Estimated by a model fitted to DFT

ML-predicted HSE06 gives the 1NN complex of the N-on-O substitution with the Si-on-O substitution in α-Al2O3 a binding energy (positive if they attract) (N_O(-1) + Si_O(0) → N_O–Si_O(-1)) of 1.08 eV.

estimated HSE06 predicts that the P_Hf-S_O complex in monoclinic HfO2 has a binding energy evaluated at mid-gap of 1.78 eV.